Properties predicted by machine learning for materials that may not exist (not first-principles results)

compound	space group	case	functional	result
ZnSF	C2, No. 5	300 K	ML-r²SCAN	k_L (no isotope scattering) 2.89 W m⁻¹ K⁻¹
Na3CaCrRe3C8P16	R3m	temperature: 300	ML-r²SCAN	lattice contribution to the thermal conductivity at 300 K (directional average, single isotope per element, r2SCAN + BTE) 4.8 W m⁻¹ K⁻¹
CuIn4Rb10KAs8	P-1, No. 2	300 K	ML-r2SCAN+rVV10	k_L (no isotope scattering) 0.38 W m⁻¹ K⁻¹
BiCsP2Se6	P21, No. 4	300 K	ML-r²SCAN	k_L (no isotope scattering) 0.36 W m⁻¹ K⁻¹
AuBS2	I-42d, No. 122	300 K	ML-r2SCAN+rVV10	k_L (no isotope scattering) 1.61 W m⁻¹ K⁻¹
PdOS	P213, No. 198	300 K	ML-r²SCAN	k_L (no isotope scattering) 9.0 W m⁻¹ K⁻¹
Rb2B2S5	Pbcn, No. 60	temperature: 300	ML-r²SCAN	lattice contribution to the thermal conductivity at 300 K (directional average, single isotope per element, r2SCAN + BTE) 0.48 W m⁻¹ K⁻¹
ZnBe8Si8GeAs18	Cmc21, No. 36	-	ML-r²SCAN	lattice contribution to the thermal conductivity at 300 K (directional average, single isotope per element, r2SCAN + BTE) 46 W m⁻¹ K⁻¹
LuSF	R-3m	at 300 K	ML-r²SCAN	k_L (no isotope scattering) 5.2 W m⁻¹ K⁻¹
Ga3BiO6	C2/m, No. 12	-	ML-r²SCAN	lattice contribution to the thermal conductivity at 300 K (directional average, single isotope per element, r2SCAN + BTE) 4.4 W m⁻¹ K⁻¹
V2TiO6	Cm, No. 8	300 K	ML-r2SCAN+U	k_L (no isotope scattering) 8.7 W m⁻¹ K⁻¹
Sr2GeS4	Ama2	-	ML-r²SCAN	lattice contribution to the thermal conductivity at 300 K (directional average, single isotope per element, r2SCAN + BTE) 0.67 W m⁻¹ K⁻¹